## orthorhombic Tl2(HF2)F (Immm)
ML-r²SCAN results
remark: without LO-TO splitting
top zone-centre optical mode: 2033 1/cm

## orthorhombic Be3B8O6N6 (Pmm2)
ML-r²SCAN results
remark: without LO-TO splitting
top zone-centre optical mode: 1421 1/cm

## tetragonal CuCdScS3 (I41md)
ML-r²SCAN+rVV10 results
remark: without LO-TO splitting
top zone-centre optical mode: 349 1/cm

## monoclinic Ga2SnF8 (C2/m)
ML-r²SCAN results
remark: without LO-TO splitting
top zone-centre optical mode: 583 1/cm

## cubic ZrNi5 (F-43m)
ML-r²SCAN results
remark: without LO-TO splitting
top zone-centre optical mode: 389 1/cm

## monoclinic ordered CsPaSb1.5As0.5 (C2/m)
ML-r²SCAN+rVV10 results
remark: without LO-TO splitting
top zone-centre optical mode: 198 1/cm

## hexagonal LiBa4Ru3O12 (P63mc)
ML-r²SCAN results
remark: without LO-TO splitting
top zone-centre optical mode: 767 1/cm

## orthorhombic Cu3NbTe2S2 (Cmm2)
ML-r²SCAN+rVV10 results
remark: without LO-TO splitting
top zone-centre optical mode: 414 1/cm

## rhombohedral zinc aluminate (R-3)
ML-r²SCAN results
remark: without LO-TO splitting
top zone-centre optical mode: 885 1/cm

## BaSrAg2As2 (P213)
ML-r²SCAN+rVV10 results
remark: without LO-TO splitting
top zone-centre optical mode: 181 1/cm

## cubic Cs2CaMgCl6 (Fm-3m)
ML-r²SCAN+rVV10 results
remark: without LO-TO splitting
top zone-centre optical mode: 317 1/cm

## triclinic La2C2O7 (P-1)
ML-HSE results
remark: without LO-TO splitting
top zone-centre optical mode: 1529 1/cm

## monoclinic europium(III) chloride (P21/m)
ML-PBEsol+U results
remark: without LO-TO splitting
top zone-centre optical mode: 257 1/cm

## monoclinic Ti3V2O11 (C2/c)
ML-r²SCAN+U results
remark: without LO-TO splitting
top zone-centre optical mode: 973 1/cm

## cubic Mg10Ag5Pd (Ia-3d)
ML-r²SCAN results
remark: without LO-TO splitting
top zone-centre optical mode: 278 1/cm

## tetragonal DyBi2O4Cl (P4/mmm)
ML-r²SCAN results
remark: without LO-TO splitting
top zone-centre optical mode: 545 1/cm

## MgAl2ZrN4 (P-3m1)
ML-r²SCAN results
remark: without LO-TO splitting
top zone-centre optical mode: 811 1/cm

## KCd(NO2)3 (R3)
ML-r²SCAN results
remark: without LO-TO splitting
top zone-centre optical mode: 1380 1/cm

## rhombohedral ScIn(BO3)2 (R-3)
ML-r²SCAN results
remark: without LO-TO splitting
top zone-centre optical mode: 1227 1/cm

## tetragonal HfZr2N4 (I-42d)
ML-r²SCAN results
remark: without LO-TO splitting
top zone-centre optical mode: 689 1/cm

## orthorhombic Ac2TiO5 (Cmcm)
ML-r²SCAN results
remark: without LO-TO splitting
top zone-centre optical mode: 743 1/cm

## Mg3Be2Zn2CdS8 (P-1)
ML-r²SCAN results
remark: without LO-TO splitting
top zone-centre optical mode: 507 1/cm

## monoclinic Mg3CoAl2O8 (C2/m)
ML-r²SCAN+U results
remark: without LO-TO splitting
top zone-centre optical mode: 747 1/cm

## monoclinic Lu6ScIn5O18 (Cm)
ML-r²SCAN results
remark: without LO-TO splitting
top zone-centre optical mode: 637 1/cm

## Mn(N3)I (P21/m)
ML-r²SCANh results
remark: without LO-TO splitting
top zone-centre optical mode: 2229 1/cm

## cubic strontium hexafluorotitanate (Fm-3m)
ML-r²SCAN results
remark: without LO-TO splitting
top zone-centre optical mode: 646 1/cm

## CaMg2Ti6Mn3Se2O24 (P-1)
ML-r²SCAN+U results
remark: without LO-TO splitting
top zone-centre optical mode: 850 1/cm

## hexagonal Mg7Zr3SeO12 (P63mc)
ML-HSEsol results
remark: without LO-TO splitting
top zone-centre optical mode: 741 1/cm

## hexagonal lanthanum oxyselenide (P63/mmc)
ML-r²SCAN+U results
remark: without LO-TO splitting
top zone-centre optical mode: 436 1/cm

## Cs3LiGeW4O16 (Cc)
ML-r²SCAN results
remark: without LO-TO splitting
top zone-centre optical mode: 989 1/cm

## orthorhombic Sb5Se5S2 (Pmn21)
ML-r²SCAN results
remark: without LO-TO splitting
top zone-centre optical mode: 279 1/cm

## BiCoO3 (P-1)
ML-r²SCAN+U results
remark: without LO-TO splitting
top zone-centre optical mode: 671 1/cm